Machine-learning estimates, not calculations

Crystal & Symmetry & Case & Theory & Remark & Result \\
\hline
zinc-blende SiGe & F-43m & B_Ge-Cu_Si complex, an ordered alloy & ML-predicted HSE06 & - & complex binding energy, B_Ge(-1) + Cu_Si(-1) → B_Ge–Cu_Si(-2) -0.28 eV \\
cubic BN & - & interstitial Cr atom next to the O interstitial & surrogate HSE06 & - & reaction energy gain for Cr_i(+1) + O_i(-2) → Cr_i–O_i(-1) 2.85 eV \\
zinc-blende GaAs & F-43m & nearest-neighbour pair of the Cl interstitial and C at a site normally held by Ga & surrogate HSE06 & - & binding energy at E_F = mid-gap 1.09 eV \\
zinc-blende GaSb & - & vacancy-assisted Cu on Ga sites (with V_Ga) in charge state +1 & ML-r2SCAN & - & migration energy 1.35 eV \\
fluorite-type NiSi2 & - & Ti_Si + V_Si complex & ML-r2SCAN & - & migration enthalpy 1.87 eV \\
Al2O3 & - & interstitial Fe atom with charge +2, θ-phase & estimated HSE06 & - & migration energy 0.59 eV \\
germanium & - & nearest-neighbour pair of substitutional Ba on the Ge site and substitutional Bi on the Ge site & ML-HSE06 & shallow levels aren't counted & thermodynamic charge transition level (0/-1) from the valence band 0.45 eV \\
4H-SiC & - & As_C-C_i complex & ML-predicted HSE06 & shallow levels aren't counted & transition level above valence band (+3/+2) 0.54 eV \\
monoclinic HfO2 & - & P at a site normally held by Hf as a nearest neighbour of In at a site normally held by Hf & ML-HSE06 & - & binding energy associated with In_Hf(-1) + P_Hf(-3) → In_Hf–P_Hf(-4) -0.31 eV \\
bixbyite Y2O3 & - & Ga_Y-Sb_Y complex & ML-estimated HSE06 & shallow levels aren't counted & -3/-4 thermodynamic level below the CBM 0.14 eV \\
wurtzite GaN & P63mc & 1NN complex of W at a site normally held by Ga with Ga at an interstitial site & ML-estimated HSE06 & - & E_B (neutral) 2.19 eV \\
wurtzite AlN & P63mc & Sn substituting for Al paired with a Ti atom occupying an Al site & surrogate HSE06 & - & binding energy for Sn_Al(+1) + Ti_Al(+1) → Sn_Al–Ti_Al(+2) -0.53 eV \\
Hf0.5Zr0.5O2 in hafnia's polar orthorhombic form, with Hf and Zr in alternate (001) planes & - & Ba on Hf's site next to C on O's site & ML-predicted HSE06 & shallow levels aren't counted & energy of the +2/0 transition above the valence band top 3.23 eV \\
β-Si3N4 & - & C on the Si sublattice in the first coordination shell of substitutional Zr on the Si site & surrogate HSE06 & shallow levels aren't counted & location of ε(0/-1) above the valence band edge 3.55 eV \\
diamond (C) & - & substitutional sulfur on the carbon sublattice next to a nitrogen interstitial & estimated HSE06 & shallow levels aren't counted & transition level above valence band (0/-1) 4.62 eV \\
B4 ZnO & - & Cl on O's site next to Mo on Zn's site & ML-predicted HSE06 & - & fixed-charge binding energy (q = +1) -0.37 eV \\
hafnon (HfSiO4) & - & N substituting for O immediately neighbouring the Fe_Si substitutional defect & estimated HSE06 & shallow levels aren't counted & transition level above valence band (-2/-3) 5.36 eV \\
rhombohedral LaAlO3 & - & 0 state of interstitial Si & ML-predicted r2SCAN & - & energy barrier for diffusion (excluding formation) 1.34 eV \\
zinc-blende AlAs & F-43m & Cu_Al substitution paired with a Ga_Al substitution & ML-predicted HSE06 & shallow levels aren't counted & energy of the -1/-2 transition above the valence band top 0.99 eV \\
zinc-blende GaP & - & Se replacing a P atom paired with a missing Ga atom & ML-predicted HSE06 & - & Fermi-level-dependent binding energy at the conduction band's bottom 1.75 eV \\
bixbyite Sc2O3 & - & one Be atom in an interstitial position as a nearest neighbour of Si on the Sc sublattice & ML-HSE06 & shallow levels aren't counted & +1/-1 ionization level above the VBM 5.05 eV \\
rutile SnO2 & - & interstitial C atoms carrying total charge 0 & ML-predicted HSE06 & - & migration energy 1.57 eV \\
bulk 2H-WS2 & - & Be_W substitution next to a Cu interstitial & surrogate HSE06 & shallow levels aren't counted & CBM-referenced depth of ε(-1/-2) 0.89 eV \\
tetragonal GeO2 & - & P_Ge-Cr_i pair & ML-predicted HSE06 & shallow levels aren't counted & +2/+1 level relative to the VBM 2.35 eV \\